Fr2Rb2BeAs2 [R-3m] by ML-r²SCAN + spin-orbit coupling -> valence-band spin-splitting energy 0.00 meV
Sr₂TeCl₂ [R3̄m, No. 166] by ML-r²SCAN + spin-orbit coupling -> valence-band spin-splitting energy 0.00 meV